Surrogate-model predictions

estimated r2SCAN+rVV10 predicts that Y(0001)/Mo-terminated MoB2(0001) (remark: this method has passed no lab check, and failed one on pairs that react) has a work of separation (WoS) of 3.25 J m⁻².
estimated r2SCAN+rVV10 gives Rb2Te(110) (Fm-3m) with a HfO2(111) (Fm-3m) overlayer a work of interfacial separation of 0.53 J m⁻².
estimated r2SCAN+rVV10 predicts that Nb2GaC(0001) (P63/mmc) with a SrPd2(100) (Fd-3m) overlayer has a work of interfacial separation of 3.47 J m⁻².
estimated r2SCAN+rVV10 gives Tm(0001) (P63/mmc) with an Y2BiO2(101) (I4/mmm) overlayer a work of interfacial separation of 2.28 J m⁻².
estimated r2SCAN+rVV10 gives P63/mmc Ti2GaN(0001) on P4/mmm TlAlF4(001) (remark: this method failed a lab check: work of separation) a work of interfacial separation of 0.43 J m⁻².
estimated r2SCAN+rVV10 predicts that TiSi2(021) (Cmcm) with a Ru2Si(010) (Pnma) overlayer has a work of interfacial separation of 3.94 J m⁻².
estimated r2SCAN+rVV10 predicts that Rh(001)/InTaO4(−111) (remark: this method failed a lab check: a work of adhesion's change between two substrates) has a work of separation (WoS) of 1.64 J m⁻².
estimated r2SCAN+rVV10 predicts that BaF2(111) (Fm-3m) with a Gd2BiO2(001) (I4/mmm) overlayer (remark: this method failed a lab check: work of separation) has a work of interfacial separation of 1 J m⁻².
estimated r2SCAN+rVV10 predicts that PrAlO3(0001) (R-3c) with a TmTl(111) (Pm-3m) overlayer (remark: this method failed a lab check: work of separation) has a work of interfacial separation of 1.78 J m⁻².
estimated r2SCAN+rVV10 gives TaN(11-20) (P-6m2) with a TiAl(101) (P4/mmm) overlayer a work of interfacial separation of 4.48 J m⁻².
estimated r2SCAN+rVV10 predicts that NaMgAs(001) (P4/nmm) with a PdCu3(111) (Pm-3m) overlayer (remark: this method failed a lab check: work of separation) has a work of interfacial separation of 0.96 J m⁻².
estimated r2SCAN+rVV10 predicts that Ba2ZnN2(001) (I4/mmm) with a LaCu2(10-11) (P6/mmm) overlayer (remark: this method failed a lab check: work of separation) has a work of interfacial separation of 1.23 J m⁻².
estimated r2SCAN+rVV10 gives RbH(100) (Fm-3m) with a LaSeF(10-10) (P63/mmc) overlayer a work of interfacial separation of 0.53 J m⁻².
estimated r2SCAN+rVV10 predicts that Pm-3n Nb3Ge(100) on P63mc CdSe(11-20) (remark: this method failed a lab check: work of separation) has a work of interfacial separation of 2.03 J m⁻².
estimated r2SCAN+rVV10 predicts that NiMnSb(110) (F-43m) with an YAg(110) (Pm-3m) overlayer has a work of interfacial separation of 2.36 J m⁻².
estimated r2SCAN+rVV10 predicts that Mg(0001) on B-ended Ta2B(001) (CuAl2 structure) (remark: this method has passed no lab check, and failed one on pairs that react) has a work of separation (WoS) of 2.4 J m⁻².
estimated r2SCAN+rVV10 gives Cs2O(0001) (R-3m) with a ThCl4(100) (I41/amd) overlayer a work of interfacial separation of 0.31 J m⁻².
estimated r2SCAN+rVV10 gives Pa-3 CuS2(100) on P63mc MoN(10-10) a work of interfacial separation of 1.37 J m⁻².
estimated r2SCAN+rVV10 gives I4/mmm Ca2ZnN2(001) on Pa-3 PtP2(100) a work of interfacial separation of 0.98 J m⁻².
estimated r2SCAN+rVV10 predicts that P6/mmm TaB2(10-11) on P63/mmc PtSb(10-11) has a work of interfacial separation of 2.42 J m⁻².
estimated r2SCAN+rVV10 gives Pnma IrGe(001) on Pnma IrSi(011) a work of interfacial separation of 3.76 J m⁻².
estimated r2SCAN+rVV10 gives Sr(001)/TiAl-terminated Ti3AlN(111) (remark: this method has passed no lab check, and failed one on pairs that react) a work of separation (WoS) of 1.63 J m⁻².
estimated r2SCAN+rVV10 gives SnF4(001) (I4/mmm) with a BaH2(100) (Pnma) overlayer a work of interfacial separation of 1 J m⁻².
estimated r2SCAN+rVV10 predicts that P3121 BeF2(10-10) on I4/mmm Sr2TiO4(110) has a work of interfacial separation of 1.49 J m⁻².
estimated r2SCAN+rVV10 predicts that Au(001)/V2C(111) (remark: this method has passed no lab check, and failed one on pairs that react) has a work of separation (WoS) of 3.2 J m⁻².
estimated r2SCAN+rVV10 gives TmIn3(110) (Pm-3m) with a Hf(0001) (P63/mmc) overlayer a work of interfacial separation of 2.71 J m⁻².
estimated r2SCAN+rVV10 gives Co2Si(001) (Pnma) with a SrPd5(0001) (P6/mmm) overlayer a work of interfacial separation of 3.85 J m⁻².
estimated r2SCAN+rVV10 gives YCu5(10-10) (P6/mmm) with a W(110) (Im-3m) overlayer a work of interfacial separation of 3.48 J m⁻².
estimated r2SCAN+rVV10 predicts that InOF(011) (Fddd) with a HgCdO2(100) (C2/m) overlayer has a work of interfacial separation of 1.18 J m⁻².
estimated r2SCAN+rVV10 gives Ibam V6Si5(010) on Pnma Ca2Ge(001) (remark: this method failed a lab check: work of separation) a work of interfacial separation of 2.07 J m⁻².
estimated r2SCAN+rVV10 gives ZrTe3(10-1) (P21/m) with a Co2B(110) (I4/mcm) overlayer a work of interfacial separation of 2.61 J m⁻².
estimated r2SCAN+rVV10 predicts that Nb3Sn(110) (Pm-3n) with a TaAs(001) (I41md) overlayer has a work of interfacial separation of 4.73 J m⁻².